Compound & Space group & System & Method & Surface energy [J m-2] \\
\hline
PtSe & P63mc & (10-10) surface & ML-r2SCAN+rVV10 & 0.79 \\
In₄GeBr₃(101̄2) & P6₃/mmc & - & ML-r2SCAN+rVV10 & 0.27 \\
BaSr8Ca2 & C2/m & (510) surface & ML-r2SCAN & 0.37 \\
dihafnium silicide(312) & I4/mcm & - & ML-LDA & 2.60 \\
Zr₃₇O₃₈(022̄1) & R3̄ & - & ML-r2SCAN & 1.66 \\
KZn₄P₃(103) & P4/mmm & - & ML-r2SCAN & 0.43 \\
diniobium nitride(001) & Cmcm & - & ML-r2SCAN & 2.42 \\
Yb₂MgSi₂(211) & P4/mbm & - & ML-r2SCAN & 1.21 \\
selenium(110) & Pm3̄m & - & ML-r2SCAN+rVV10 & 0.18 \\
Mg3Pd4As & R-3m & (01-12) surface & ML-r2SCAN & 1.06 \\
In₃SnBi(001) & C2/m & - & ML-r2SCAN & 0.33 \\
Ac4Pt3Te & Amm2 & (012) surface & ML-r2SCAN & 0.74 \\
Li4Ca3Si2N6 & C2/m & (010) surface & ML-r2SCAN+rVV10 & 1.33 \\
PaY₃(100) & Pm3̄m & - & ML-r2SCAN & 1.08 \\
Ca₂Hf₃Zr₃N₈(100) & Cmc2₁ & - & ML-r2SCAN & 1.21 \\
CdZn₂Ge₃As₂P₄(010) & Fdd2 & - & ML-r2SCAN & 0.73 \\
Sr₂RuCuN(104) & P4/mmm & - & ML-r2SCAN & 0.85 \\
Rb2LaGdO4 & P-3m1 & (01-11) surface & ML-r2SCAN & 0.57 \\
SrGaGe₃(103) & I4mm & - & ML-r2SCAN & 0.52 \\
NaPb₄Te₅(201) & C2/m & - & ML-r2SCAN+rVV10 & 0.35 \\
LiAl₃Pd₈Sn₄(111) & Pm3̄m & - & ML-r2SCAN & 1.00 \\
Hf₁₅WO₃₂(101̄) & P1 & - & ML-r2SCAN & 1.64 \\
Cu₃LaSe₂Rh₂(101) & C2 & - & ML-r2SCAN & 0.87 \\
Zr₂NiZn₁₆(112̄0) & R3m & - & ML-r2SCAN & 1.38 \\